Machine-learning estimates, not calculations

Os (0001) with a NbRu (111) overlayer by ML-r²SCAN+rVV10 => ideal work of separation 5.13 J/m2
P63/mmc InGaO3(0001) on R-3m Cs2O(10-14) by ML-r²SCAN+rVV10 => ideal work of separation 0.85 J/m2
HfRu (110) with a V₅Si₃ (100) overlayer by ML-r²SCAN+rVV10 => ideal work of separation 4.18 J/m2
RbSmO₂ (101̄4) with a CaGeN₂ (110) overlayer by ML-r²SCAN+rVV10 => ideal work of separation 1.29 J/m2
NaLuS₂ (0001) with a RbBr (110) overlayer by ML-r²SCAN+rVV10 => ideal work of separation 0.65 J/m2
Ti₉Se₂ (100) with an YNi₂ (110) overlayer by ML-r²SCAN+rVV10 => ideal work of separation 3.87 J/m2
Ca₄As₂O (001) with a ZnO (101̄0) overlayer by ML-r²SCAN+rVV10 => ideal work of separation 1.33 J/m2
CoGe₂ (110) with a FePt (101) overlayer by ML-r²SCAN+rVV10 => ideal work of separation 3.1 J/m2
film of Cu (111) on WO₃ (1̄01) by ML-r²SCAN+rVV10 (remark: this method failed a lab check: a work of adhesion's change between two substrates) => ideal work of separation 0.81 J/m2
film of Mo (110) on Al-terminated LiAlO₂ (101) by ML-r²SCAN+rVV10 (remark: this method failed a lab check: a work of adhesion's change between two substrates) => ideal work of separation 2.14 J/m2
Nb(110) on WO3(001) (monoclinic tungsten trioxide structure) by ML-r²SCAN+rVV10 (remark: this method failed a lab check: a work of adhesion's change between two substrates) => ideal work of separation 2.69 J/m2
Im-3m Mo(111) on P63mc BeO(10-10) by ML-r²SCAN+rVV10 (remark: this method failed a lab check: work of separation) => ideal work of separation 1.17 J/m2
Sc₅Si₃ (0001) with a Ni (111) overlayer by ML-r²SCAN+rVV10 => ideal work of separation 3.64 J/m2
FePt (100) with a LaRh₂ (100) overlayer by ML-r²SCAN+rVV10 => ideal work of separation 3.53 J/m2
IrGe₄ (0001) with a FePd (101) overlayer by ML-r²SCAN+rVV10 => ideal work of separation 2.72 J/m2
Y₃Ge₅ (001) with a Zr₂InN (0001) overlayer by ML-r²SCAN+rVV10 => ideal work of separation 3.61 J/m2
Ni (110) with an AuSn (0001) overlayer by ML-r²SCAN+rVV10 => ideal work of separation 3.2 J/m2
P21/m MoTe2(001) on Pbcn W2C(111) by ML-r²SCAN+rVV10 => ideal work of separation 1.66 J/m2
IrGe (001) with a Hf₃Ge (100) overlayer by ML-r²SCAN+rVV10 => ideal work of separation 4.41 J/m2
TmOI (001) with a PrScO₃ (001) overlayer by ML-r²SCAN+rVV10 => ideal work of separation 0.65 J/m2
P6322 Ni3N(0001) on R3m InSe(0001) by ML-r²SCAN+rVV10 (remark: this method failed a lab check: work of separation) => ideal work of separation 1.25 J/m2
YPtSb (100) with a RbCl (100) overlayer by ML-r²SCAN+rVV10 => ideal work of separation 0.66 J/m2
Pa-3 CuS2(100) on P63/mmc V2AlC(0001) by ML-r²SCAN+rVV10 => ideal work of separation 4.94 J/m2
SrGa₄O₇ (001) with a TmIn₃ (110) overlayer by ML-r²SCAN+rVV10 (remark: this method failed a lab check: work of separation) => ideal work of separation 2.08 J/m2